1. intermetallic HfAl2Pd (Pm): ML-DFT (r2SCAN) shear modulus μ 70 GPa
2. Ta (110) coating on Pb-ended tetragonal perovskite-structured PbTiO3 (100): ML-r2SCAN+rVV10 with HSE06 band edges n-type Schottky barrier height 0.49 eV
3. Li3NbO4 (I-43m), Mg on Li's site, in the growth that favours it most: ML-r2SCAN with HSE06 band edges (remark: further charges may be stable) formation energy (EF = Eg/2) -1.03 eV
4. (1 0 0) Ti3VSi5Ni3 surface (Pnma): ML-DFT (r2SCAN) E_vac − EF 4.48 eV
5. Zr2NiP (zirconium nickel phosphide) (P21/m), (0 0 1) facet: ML-DFT (r2SCAN) E_vac − EF 2.86 eV
6. (10-10) intermetallic CuPt surface (P-62m): ML-DFT (r2SCAN) surface energy 1.82 J m⁻²
7. intermetallic TiPd6Sn (P4/mmm): ML-DFT (r2SCAN) predicted E_gap 0.00 eV
8. InSbO3 (Pna21): ML-DFT (r2SCAN) (remark: without LO-TO splitting) highest-frequency Γ mode without LO–TO splitting 698 cm-1